Estimates for ideal, clean interfaces

When Im-3m Nb(100) on P-3m1 CaI2(0001) is calculated with ML-predicted r2SCAN+rVV10 (remark: this method failed a lab check: work of separation), the work of separation is 0.41 J/m².

When HoTl(100) deposited on Si(110) is calculated with ML-predicted r2SCAN+rVV10 (remark: this method failed a lab check: work of separation), the work of separation is 3.16 J/m².

We ran ML-predicted r2SCAN+rVV10 on TiAlN2(001) [rock salt (100)] deposited on Hf(10-10) and found that its work of separation is 2.94 J/m².

We ran ML-predicted r2SCAN+rVV10 on TiAl(001) deposited on VB2(10-12) and found that its work of separation is 5.59 J/m².

When ZrSe2(0001) deposited on Sm2O2S(01-11) is calculated with ML-predicted r2SCAN+rVV10, the work of separation is 0.37 J/m².

We ran ML-predicted r2SCAN+rVV10 on Hf(10-11) deposited on orthorhombic BaTiO3(010) (remark: this method failed a lab check: work of separation) and found that its work of separation is 2.7 J/m².

When Ir3Ge7(110) deposited on LaP(100) is calculated with ML-predicted r2SCAN+rVV10 (remark: this method failed a lab check: work of separation), the work of separation is 1.53 J/m².

When Pd(111) on Hf-ended HfB2(0001) (aluminium diboride structure) is calculated with ML-predicted r2SCAN+rVV10 (remark: this method has passed no lab check, and failed one on pairs that react), the work of separation is 5.7 J/m².

We ran ML-predicted r2SCAN+rVV10 on BAs(100) deposited on RuIn3(001) and found that its work of separation is 1.77 J/m².

We ran ML-predicted r2SCAN+rVV10 on Ni3Ge(110) deposited on Sr2Ge(100) (remark: this method failed a lab check: work of separation) and found that its work of separation is 2.17 J/m².

When YB12(110) deposited on HfIr3(110) is calculated with ML-predicted r2SCAN+rVV10, the work of separation is 5.27 J/m².

When TiAl3(001) deposited on ZrTe3(001) is calculated with ML-predicted r2SCAN+rVV10, the work of separation is 1.82 J/m².